Estimated by a model fitted to DFT

ML-estimated HSE06 predicts that the nearest-neighbour pair of S occupying one C site and substitutional As on the Si site in 4H-SiC (P63mc) has a binding energy (positive if they attract) (between neutral defects) of 1.05 eV.
estimated HSE06 predicts that Cu substituting for Hf with the Y_Hf substitutional defect as its nearest neighbour in polar orthorhombic HfO2 has a defect-pair binding energy for Cu_Hf(-1) + Y_Hf(-1) → Cu_Hf–Y_Hf(-2) of 0.27 eV.